Properties predicted by machine learning for known or invented materials (not calculations):

| compound | theory | remark | gravimetric density [g/cm³] |
|---|---|---|---|
| a-Hf-La-Ba-O (cation ratio Hf:La:Ba = 67:20:13) | ML-r²SCAN+rVV10 | a learned potential made the glass | 8.02 |
| a-Hf-Y-La-Al-O (cation ratio Hf:Y:La:Al = 48:31:15:6) | ML-r²SCAN+rVV10 | a learned potential made the glass | 7.33 |
| a-Ti-Zr-Ta-O (cation ratio Ti:Zr:Ta = 56:32:12) | ML-r²SCAN+rVV10 | a learned potential made the glass | 5.07 |
| amorphous antimony-tellurium (32 at.% Sb and 68 at.% Te) | ML-r²SCAN+rVV10 | a learned potential made the glass | 5.88 |
| amorphous B83Ge17 oxynitride with 13% N | ML-r²SCAN+rVV10 | a learned potential made the glass | 2.34 |
| amorphous Si66Sb20Ga14 oxide | ML-r²SCAN+rVV10 | a learned potential made the glass | 3.17 |
| amorphous Ge22Sb15Se37Te26 | ML-r²SCAN+rVV10 | a learned potential made the glass | 5.02 |
| amorphous Mo42Al31Si27 oxynitride with 27% N | ML-r²SCAN+rVV10 | a learned potential made the glass | 4.15 |
| a-Hf-Sn-Lu-W-O (cation ratio Hf:Sn:Lu:W = 70:19:8:3) | ML-r²SCAN+rVV10 | a learned potential made the glass | 8.80 |
| a-Ta-La-Bi-O (cation ratio Ta:La:Bi = 64:18:18) | ML-r²SCAN+rVV10 | a learned potential made the glass | 7.77 |
| a-Ta-Nb-Sr-Si-O (cation ratio Ta:Nb:Sr:Si = 45:25:22:8) | ML-r²SCAN+rVV10 | a learned potential made the glass | 5.89 |
| amorphous Ti-doped Al2O3 (21 cation % Ti) | ML-r²SCAN+rVV10 | a learned potential made the glass | 3.37 |
| amorphous Ga16Ge12Se72 | ML-r²SCAN+rVV10 | a learned potential made the glass | 4.38 |
| cobalt-silicon-boron-phosphorus metallic glass (77 at.% Co, 8 at.% Si, 4 at.% B and 11 at.% P) | ML-r²SCAN | a learned potential made the glass | 7.99 |
| amorphous Si44Ti31Zn25 oxide | ML-r²SCAN+rVV10 | a learned potential made the glass | 3.33 |
| amorphous bismuth-arsenic-tellurium (30 at.% Bi, 45 at.% As and 25 at.% Te) | ML-r²SCAN+rVV10 | a learned potential made the glass | 6.32 |